Estimates from a network trained on simulations

NaLiMgF₄ (Imma) / ML-r2SCAN shifted to the HSE06 gap / efficiency of an ideal solar cell 0.5 μm thick by direct absorption: 0.0 %
Cs4InBr4Cl (I4/m) / ML-r2SCAN+rVV10 shifted to the HSE06 gap / efficiency of an ideal solar cell 0.5 μm thick by direct absorption: 0.1 %
VOsSn(PO₄)₃ (R3c) / ML-r2SCAN+U shifted to the HSE06 gap / efficiency of an ideal solar cell 0.5 μm thick by direct absorption: 19.0 %
Np₂H₂SeS (P3̄m1) / ML-r2SCAN shifted to the HSE06 gap / efficiency of an ideal solar cell 0.5 μm thick by direct absorption: 27.2 %
Li₆AtBr₅ (C2/m) / ML-r2SCAN shifted to the HSE06 gap+SOC / efficiency of an ideal solar cell 0.5 μm thick by direct absorption: 0.0 %
Ba₂CoSbO₆ (P1) / ML-r2SCAN+U shifted to the HSE06 gap / efficiency of an ideal solar cell 0.5 μm thick by direct absorption: 5.7 %
Li₂MgHfO₄ (R3̄c) / ML-r2SCAN shifted to the HSE06 gap / efficiency of an ideal solar cell 0.5 μm thick by direct absorption: 0.1 %
KGaO₂ (Fd3̄m) / ML-r2SCAN shifted to the HSE06 gap / efficiency of an ideal solar cell 0.5 μm thick by direct absorption: 0.0 %
Sr₂C₆O₁₃ (C2/m) / ML-r2SCAN+U shifted to the HSE06 gap / efficiency of an ideal solar cell 0.5 μm thick by direct absorption: 0.0 %
MgV₂Mo₂S₈ (Imm2) / ML-r2SCAN shifted to the HSE06 gap / efficiency of an ideal solar cell 0.5 μm thick by direct absorption: 28.5 %
K2Li2HCl3 (C2/c) / ML-r2SCAN+rVV10 shifted to the HSE06 gap / efficiency of an ideal solar cell 0.5 μm thick by direct absorption: 0.0 %
(NH₄)₂MnF₅ (Pnma) / ML-r2SCAN+U+rVV10 shifted to the HSE06 gap / efficiency of an ideal solar cell 0.5 μm thick by direct absorption: 0.0 %
K4MgU3O12 (Im-3m) / ML-r2SCAN shifted to the HSE06 gap+SOC / efficiency of an ideal solar cell 0.5 μm thick by direct absorption: 0.5 %
C₂H₈N₄O₄S (P1̄) / ML-r2SCAN+rVV10 shifted to the HSE06 gap / efficiency of an ideal solar cell 0.5 μm thick by direct absorption: 0.0 %
MgNiMo₂O₈ (Cmm2) / ML-r2SCAN+U shifted to the HSE06 gap / efficiency of an ideal solar cell 0.5 μm thick by direct absorption: 0.7 %
Zn3SbCl3 (Pm) / ML-r2SCAN+rVV10 shifted to the HSE06 gap / efficiency of an ideal solar cell 0.5 μm thick by direct absorption: 14.5 %
CsNa₂LiH₄ (Cmcm) / ML-r2SCAN shifted to the HSE06 gap / efficiency of an ideal solar cell 0.5 μm thick by direct absorption: 0.0 %
Sr₃Ca₅Eu₂Sb₃I₁₁ (R3̄m) / ML-r2SCAN+rVV10 shifted to the HSE06 gap / efficiency of an ideal solar cell 0.5 μm thick by direct absorption: 26.0 %
Pb₂HgO₂ICl (Cm) / ML-r2SCAN shifted to the HSE06 gap+SOC / efficiency of an ideal solar cell 0.5 μm thick by direct absorption: 4.9 %
Na₂RaCoV₂O₈ (P3̄) / ML-r2SCAN+U shifted to the HSE06 gap / efficiency of an ideal solar cell 0.5 μm thick by direct absorption: 0.1 %
zircon-type TbAsO₄ / ML-r2SCAN shifted to the HSE06 gap / efficiency of an ideal solar cell 0.5 μm thick by direct absorption: 0.0 %
ScIn₂BiAs₄O₁₂ (R32) / ML-r2SCAN shifted to the HSE06 gap / efficiency of an ideal solar cell 0.5 μm thick by direct absorption: 0.1 %
C₃H₆PbN₉O (P2₁/c) / ML-r2SCAN shifted to the HSE06 gap+SOC / efficiency of an ideal solar cell 0.5 μm thick by direct absorption: 1.6 %
Ba4LaFe9Pd3S12O15 (C2/c) / ML-r2SCAN+U shifted to the HSE06 gap / efficiency of an ideal solar cell 0.5 μm thick by direct absorption: 23.9 %
ZrI₂Cl₂ (P2/c) / ML-r2SCAN+rVV10 shifted to the HSE06 gap / efficiency of an ideal solar cell 0.5 μm thick by direct absorption: 4.6 %
Rb₂TcCl₄F₂ (C2/m) / ML-r2SCAN+rVV10 shifted to the HSE06 gap / efficiency of an ideal solar cell 0.5 μm thick by direct absorption: 0.8 %
BiMoO₄F (P2₁/c) / ML-r2SCAN shifted to the HSE06 gap / efficiency of an ideal solar cell 0.5 μm thick by direct absorption: 0.0 %
K₃BBi₂ (Ibam) / ML-r2SCAN+rVV10 shifted to the HSE06 gap / efficiency of an ideal solar cell 0.5 μm thick by direct absorption: 23.4 %
NaAuF₅ (P1̄) / ML-r2SCAN shifted to the HSE06 gap / efficiency of an ideal solar cell 0.5 μm thick by direct absorption: 2.1 %
C14H10F6As2 (P-1) / ML-r2SCAN+rVV10 shifted to the HSE06 gap / efficiency of an ideal solar cell 0.5 μm thick by direct absorption: 0.0 %
LuH₂Br₃ (P6₃/mmc) / ML-r2SCAN+rVV10 shifted to the HSE06 gap / efficiency of an ideal solar cell 0.5 μm thick by direct absorption: 0.0 %
Sr₃Tc₂O₇ (I4/mmm) / ML-r2SCAN shifted to the HSE06 gap / efficiency of an ideal solar cell 0.5 μm thick by direct absorption: 3.3 %